orthorhombic barium cuprate (space group Cmcm), temp. 300 K | ML-r2SCAN | monoisotopic lattice thermal conductivity 5 W/(m K)
monoclinic PtP2S6 (space group C2), temp. 300 K | ML-r2SCAN+rVV10 | monoisotopic lattice thermal conductivity 13 W/(m K)
tetragonal La2GeMoO8 (space group I-4), temperature: 300 | ML-r2SCAN | lattice contribution to the thermal conductivity at room temperature (directional average, single isotope per element, r2SCAN + BTE) 3.1 W/(m K)
YP (space group F-43m) | ML-r2SCAN+rVV10 | lattice contribution to the thermal conductivity at room temperature (directional average, single isotope per element, r2SCAN + BTE) 18 W/(m K)